a-In0.88Si0.07Zn0.05Ox
functional: ML-r2SCAN+rVV10
remark: a learned potential made the glass
formation energy per atom: -1.87 eV/atom

a-BCNH (atomic ratio B:C:N:H = 23:26:14:37, density 1.889 g/cm³)
functional: ML-r2SCAN+rVV10
remark: a learned potential made the glass
formation energy per atom: -0.16 eV/atom

amorphous Te46Ta44Si10 oxide
functional: ML-r2SCAN+rVV10
remark: a learned potential made the glass
formation energy per atom: -2.18 eV/atom

a-Zn0.74Al0.18Nb0.08O1.21
functional: ML-r2SCAN+rVV10
remark: a learned potential made the glass
formation energy per atom: -2.05 eV/atom

a-Si0.65La0.28W0.07O1.93
functional: ML-r2SCAN+rVV10
remark: a learned potential made the glass
formation energy per atom: -3.15 eV/atom

a-Si0.66Al0.29B0.05O1.83
functional: ML-r2SCAN+rVV10
remark: a learned potential made the glass
formation energy per atom: -2.98 eV/atom

a-ZnSrOx (Zn:Sr = 80:20)
functional: ML-r2SCAN+rVV10
remark: a learned potential made the glass
formation energy per atom: -1.83 eV/atom

amorphous Zr73Al18Si9
functional: ML-r²SCAN
remark: a learned potential made the glass
formation energy per atom: -0.25 eV/atom

a-Si0.3Zr0.3B0.21Co0.19
functional: ML-r²SCAN
remark: a learned potential made the glass
formation energy per atom: -0.47 eV/atom

amorphous C42La26Ta19Pb13 oxide
functional: ML-r2SCAN+rVV10
remark: a learned potential made the glass
formation energy per atom: -2.78 eV/atom

a-Se0.65As0.29Te0.06
functional: ML-r2SCAN+rVV10
remark: a learned potential made the glass
formation energy per atom: 0.01 eV/atom

a-Ca0.56Hf0.26As0.12Se0.06
functional: ML-r2SCAN+rVV10
remark: a learned potential made the glass
formation energy per atom: -0.31 eV/atom

a-Al0.79Ge0.21Ox
functional: ML-r2SCAN+rVV10
remark: a learned potential made the glass
formation energy per atom: -2.86 eV/atom

a-Se0.49Ge0.34Si0.17
functional: ML-r2SCAN+rVV10
remark: a learned potential made the glass
formation energy per atom: -0.17 eV/atom

a-Si0.79Ba0.16Al0.05Ox
functional: ML-r2SCAN+rVV10
remark: a learned potential made the glass
formation energy per atom: -3.06 eV/atom

a-Te0.7Pb0.21Ti0.09O1.79
functional: ML-r2SCAN+rVV10
remark: a learned potential made the glass
formation energy per atom: -1.34 eV/atom